Surrogate-model predictions

ZrHfO₄ (Pc), Zn–Sc complex (Zn_Zr–Sc_Hf), chemically ordered alloy by estimated DFT-HSE06 => binding energy (positive if they attract) (Sc_Hf(-1) + Zn_Zr(-2) → Sc_Hf–Zn_Zr(-3)) -0.2 eV
zinc-blende SiGe, Si-site vanadium neighboring Si-site Fe, chemically ordered alloy by ML-predicted DFT-HSE06 (remark: shallow levels aren't counted) => transition level above valence band (+1/0) 0.15 eV
β-Ga2O3 (C2/m), vacancy of O next to interstitial Cu by ML-DFT-HSE06 (remark: shallow levels aren't counted) => transition level above valence band (+3/+1) 2.17 eV
molybdenite (MoS₂) (P6₃/mmc), Na–vacancy complex (Naᵢ–V_Mo) by ML-predicted DFT-HSE06 => binding energy (positive if they attract) (v_Mo(-2) + Na_i(+1) → v_Mo–Na_i(-1)) 1.29 eV
BN (F-43m), Be–Ag complex (Be_B–Ag_B) by ML-estimated DFT-HSE06 (remark: shallow levels aren't counted) => transition level above valence band (-1/-2) 2.29 eV
tetragonal SrTiO3 (I4/mcm), Mo on Sr's site next to interstitial Cl by ML-DFT-HSE06 => binding energy (positive if they attract) (Mo_Sr(+2) + Cl_i(+1) → Mo_Sr–Cl_i(+3)) 0.43 eV
4H-SiC, Ga–Cd complex (Ga_Si–Cd_C) by estimated DFT-HSE06 => binding energy (positive if they attract) (Cd_C(-2) + Ga_Si(-1) → Cd_C–Ga_Si(-3)) -1.39 eV
hexagonal La₂O₃, Si–B complex (Si_O–B_La) by surrogate DFT-HSE06 => binding energy (positive if they attract) (B_La(0) + Si_O(+6) → B_La–Si_O(+6)) 2.5 eV
anatase TiO₂ (I4₁/amd), Mn–Mg complex (Mnᵢ–Mg_Ti) by estimated DFT-HSE06 (remark: shallow levels aren't counted) => transition level above valence band (0/-1) 3.13 eV
InGaZnO4 (P2/m), Zr on Ga's site next to interstitial F, an ordered alloy by estimated DFT-HSE06 => binding energy (positive if they attract) (between neutral defects) 2.89 eV
alpha-quartz SiO₂ (P3₂21), Li–F complex (Liᵢ–F_O) by ML-DFT-HSE06 => binding energy (positive if they attract) (Fermi level at the valence band's top) -1.11 eV
AlAs (F-43m), Zn migration by the interstitial mechanism, zinc-blende, charge +2 by estimated DFT-r2SCAN => migration barrier 0.49 eV
θ-Al₂O₃, Si–Si complex (Si_O–Si_Al) by ML-predicted DFT-HSE06 (remark: shallow levels aren't counted) => transition level above valence band (+3/+1) 1.95 eV
monoclinic HfO₂, W–P complex (W_Hf–P_Hf) by ML-estimated DFT-HSE06 => binding energy (positive if they attract) (P_Hf(-2) + W_Hf(-1) → P_Hf–W_Hf(-3)) 0.44 eV
cubic Sc₂O₃ (Ia-3), Cl–vacancy complex (Clᵢ–V_O) by ML-DFT-HSE06 => binding energy (positive if they attract) (v_O(+1) + Cl_i(-1) → v_O–Cl_i(0)) 1.6 eV
zinc-blende BAs (F-43m), Sb diffusing interstitially, q=+3 by ML-predicted DFT-r2SCAN => migration barrier 2.6 eV
rutile GeO₂, Na–Li complex (Naᵢ–Liᵢ) by surrogate DFT-HSE06 => binding energy (positive if they attract) (Li_i(+1) + Na_i(+1) + 2 e⁻ → Li_i–Na_i(0)) -0.07 eV
cubic InP (F-43m), Cr–C complex (Crᵢ–C_P) by surrogate DFT-HSE06 => binding energy (positive if they attract) (Fermi level at the conduction band's bottom) 0.39 eV
diamond cubic Si (Fd-3m), Au–Al complex (Au_Si–Al_Si) by surrogate DFT-HSE06 => binding energy (positive if they attract) (Al_Si(-1) + Au_Si(+1) → Al_Si–Au_Si(0)) 1.14 eV
zinc-blende ZnTe (F-43m), S diffusing interstitially, q=+1 by ML-estimated DFT-r2SCAN => migration barrier 0.61 eV
Si₂N₂O (Cmc2₁), Ge–C complex (Ge_Si–C_N) by ML-predicted DFT-HSE06 (remark: shallow levels aren't counted) => transition level below conduction band (0/-1) 4.08 eV
GaP (F-43m), S migration by the interstitial mechanism, zinc-blende, charge +2 by ML-predicted DFT-r2SCAN => migration barrier 1.12 eV
2H-WSe₂ (P6₃/mmc), Ti–Ge complex (Ti_W–Ge_W) by estimated DFT-HSE06 => binding energy (positive if they attract) (Ge_W(0) + Ti_W(-1) → Ge_W–Ti_W(-1)) 0.07 eV
hexagonal GaN, Y–C complex (Y_Ga–C_Ga) by ML-estimated DFT-HSE06 (remark: shallow levels aren't counted) => transition level below conduction band (+1/0) 0.16 eV